silver antimonate/sodium niobate heterojunction, coherently strained to (001)-oriented SrTiO$_{3}$ by an ML model of a dielectric-dependent hybrid + SOC (remark: this method failed a lab check) → conduction band lineup (second layer measured from the first layer) 1.75 eV
aluminum(111) in contact with zirconium carbide (001) by ML-r2SCAN+rVV10 (remark: this method failed a lab check) → work of separation 2.09 J/m²
amorphous Sn56Ga23Zn21 oxide by ML-r2SCAN+rVV10 (remark: a learned potential made the glass) → formation energy per atom (E$_{form}$) -1.77 eV/atom
NaSrYCdF8 (P63/mmc) by ML-HSE → estimated VBM–CBM gap 7.09 eV
ZrAgZn$_{17}$ (R3m) by ML-r²SCAN → plasma frequency 3.94 eV
Ba$_{2}$GaTeS$_{5}$ (Cmc2$_{1}$) by ML-r²SCAN → resistivity ρ at 300 K 89 μΩ·cm
In$_{6}$B$_{9}$H$_{10}$C$_{2}$N$_{30}$ (P1), at 300 kelvin by ML-r²SCAN → lattice thermal conductivity κ$_{pure}$ of isotopically pure material 6.9 W/mK
tetragonal titanium trialuminide (001) deposited on cubic zinc sulfide (110) by ML-r2SCAN+rVV10 (remark: this method failed a lab check) → work of separation 1.62 J/m²